Surrogate-model predictions

{"compound": "wurtzite GaN", "system": "Cl on N's site next to Fe on Ga's site", "method": "ML-estimated HSE06", "remark": "shallow levels aren't counted", "ε(+2/+1) referenced to the valence band edge [eV]": 1.22}
{"compound": "monoclinic ZrO2", "system": "Li on Zr's site next to interstitial Ni", "method": "ML-estimated HSE06", "remark": "shallow levels aren't counted", "transition level for +1/0 relative to the VBM [eV]": 1.08}
{"compound": "rhombohedral perovskite LaAlO3", "system": "1NN complex of an interstitial Ni atom with the Cu_Al substitutional defect", "method": "surrogate HSE06", "remark": "shallow levels aren't counted", "thermodynamic +3/+2 level above the valence band [eV]": 0.85}
{"compound": "low quartz (SiO2)", "system": "N_O-Sc_Si pair", "method": "estimated HSE06", "remark": "shallow levels aren't counted", "+1/0 thermodynamic level (from VBM) [eV]": 1.73}
{"compound": "beta-Ga2O3", "space_group": "C2/m", "system": "Re_Ga-O_i pair", "method": "ML-predicted HSE06", "remark": "shallow levels aren't counted", "transition level above valence band (0/-1) [eV]": 3.48}
{"compound": "diamond", "system": "Ge on C's site next to interstitial Ni", "method": "ML-predicted HSE06", "remark": "shallow levels aren't counted", "transition level above valence band (0/-1) [eV]": 4.25}
{"compound": "hexagonal La2O3", "space_group": "P-3m1", "system": "C on O's site next to F on O's site", "method": "ML-estimated HSE06", "remark": "shallow levels aren't counted", "transition level above valence band (+5/+3) [eV]": 2.75}
{"compound": "2H-MoS2", "space_group": "P63/mmc", "system": "complex of C replacing a S atom and Ca replacing a Mo atom", "method": "ML-HSE06", "remark": "shallow levels aren't counted", "(0/-1) level measured from the valence band maximum [eV]": 0.64}
{"compound": "bixbyite In2O3", "system": "nearest-neighbor pair of Sr replacing an In atom and Be replacing an In atom", "method": "ML-HSE06", "remark": "shallow levels aren't counted", "E(-1/-2) − E_VBM [eV]": 1.8}
{"compound": "SiGe, ordered as zinc blende (the real alloy is random)", "system": "In on Ge's site next to In on Si's site", "method": "ML-HSE06", "remark": "shallow levels aren't counted", "thermodynamic -1/-2 level above the valence band [eV]": 0.39}
{"compound": "wurtzite BeO", "system": "complex of Mg on the Be site and substitutional N on the O sublattice", "method": "ML-predicted HSE06", "remark": "shallow levels aren't counted", "energy of the +3/+1 transition above the valence band top [eV]": 0.58}
{"compound": "α-Al2O3", "system": "complex of a chlorine atom occupying an oxygen site and niobium in place of one aluminum atom", "method": "ML-predicted HSE06", "remark": "shallow levels aren't counted", "0/-1 thermodynamic level (from VBM) [eV]": 7.03}
{"compound": "monoclinic HfO2", "system": "nearest-neighbor pair of W on the Hf site and a W atom occupying a Hf site", "method": "ML-HSE06", "remark": "shallow levels aren't counted", "thermodynamic charge transition level (+3/+2) from the valence band [eV]": 2.56}
{"compound": "2H-WSe2", "space_group": "P63/mmc", "system": "As_Se-P_W complex", "method": "surrogate HSE06", "remark": "shallow levels aren't counted", "0/-1 ionization level above the VBM [eV]": 0.79}
{"compound": "4H-SiC", "system": "nearest-neighbor pair of a Te_Si substitution and a Be atom occupying a C site", "method": "ML-estimated HSE06", "remark": "shallow levels aren't counted", "ε(+2/+1) above the valence band maximum [eV]": 0.15}
{"compound": "rutile TiO2", "space_group": "P42/mnm", "system": "one B atom in place of a host Ti atom and a single Li atom replacing Ti side by side", "method": "ML-HSE06", "remark": "shallow levels aren't counted", "transition level above valence band (-2/-4) [eV]": 1.06}